Estimates, from a fitted model

Columns: ML-estimated volume per atom [Å³]; ML-estimated thermal conductivity [W/(m K)]; ML-estimated highest optical phonon frequency [cm⁻¹]; ML-estimated compression modulus [GPa]
Yb3Pd: 30.1 3.04 130 34.4
Pb₉Bi₈S₂₁ [C2/c, monoclinic]: 25.7 0.76 270 40.9
GeH₈C₂OF₆: 9.93 1.29 2800 11.4
VLiTeO₅ [P2₁/c, monoclinic]: 13.01 1.66 950 44.2
SbH₁₀C₂I₃.₆V₀.₄BrO₂ [P2₁/c, monoclinic]: 17.42 1.08 2900 10.8
MnSrCs₂N₆O₁₂: 14.48 1.22 1500 34.4
Ir₂SnN₅Br₆O₅: 24.3 1.84 1500 14.0
BSb₂O₆: 12.29 11.7 1200 90
Co₃Zn: 11.74 52 270 157
CrBaN: 19.40 3.94 630 57
Cs4Mn2As2O7F6: 18.53 1.17 900 27.1
GaB₃H₇C₄O₄Br: 12.11 2.22 3400 13.9
Hf₁₂H₆I₂N: 16.15 9.1 1100 111
BiK₃P₄O₁₃: 15.04 1.27 1200 37.6
Tb₆Na₃IO₁₀: 15.86 1.57 600 94
AlC₇NIF₂O₅ [P1̄, triclinic]: 17.50 2.33 2400 12.1